Properties predicted by machine learning for materials that may not exist

* Ag₃Au₅Mg₈Sb₂Sn₆ (I-43m, #217): ML-HSEsol estimated band gap 0.00 eV
* CuAs2Se (Pbca), Si on Se's site: ML-r2SCAN+rVV10 with HSE06 band edges (remark: further charges may be stable) (0/−) level relative to the valence band maximum 0.54 eV
* C₁₆H₂₄CoN₂O₁₄Se₂ (P-1, #2): ML-r2SCAN+rVV10 ΔEf -0.55 eV/atom
* GaNa₆P₃ (P-1, #2): ML-r2SCAN meta-GGA electron effective mass 0.239 m0
* amorphous 37Al₂O₃–49.3ZrO₂–13.7MgO (mol%): ML-r2SCAN+rVV10 (remark: a learned potential made the glass) formation energy -3.38 eV/atom
* amorphous 21.2La₂O₃–40GeO₂–38.8ZrO₂ (mol%): ML-r2SCAN+rVV10 (remark: a learned potential made the glass) mass density 5.43 g/cm^3
* Ag₂₄La₅ (I-43m, #217): ML-r2SCAN meta-GGA estimated band gap 0.00 eV
* ZnO(0001)B [P6₃mc]/CaSnO₃(10-14) [R-3] heterojunction: ML-r2SCAN+rVV10 with HSE06 band edges valence band offset of ZnO with respect to CaSnO₃ 0.96 eV
* wurtzstannite Cu₂Se₄SiZn, Al substitutional on Si: ML-HSE06 hybrid DFT (remark: further charges may be stable) (0/−) level relative to the valence band maximum 0.06 eV
* Au₃Zn–ZnO(0001) interface: ML-r2SCAN meta-GGA interfacial energy per unit area (γ_int) 0.74 J m⁻²
* Li4Zn3S5 (P-4m2), P on S's site: an ML model of the study of a defect (r2SCAN, against HSE06's band edges) (remark: further charges may be stable) formation energy of the defect with the Fermi level at mid-gap, under growth conditions that favour it 0.77 eV
* O₆Sr₃W (P2₁/c, #14): ML-r2SCAN meta-GGA total (electronic + ionic) dielectric constant 22.1